Estimates for ideal, clean interfaces

ML-predicted r2SCAN+rVV10 gives the FeB-type TiB(001)/cubic YbHg(111) interface an ideal work of separation of 2.45 J m-2.

ML-predicted r2SCAN+rVV10 predicts that P6/mmm MgB2(10-11) on Fm-3m PtSn2(111) has an ideal work of separation of 1.33 J m-2.